# Properties predicted by machine learning (not simulated directly)

non-crystalline tungsten-iridium-molybdenum-boron (57 at.% W, 10 at.% Ir, 2 at.% Mo and 31 at.% B) was studied in ML-r2SCAN (remark: a learned potential made the glass), where its mass density equals 16.5 g cm⁻³.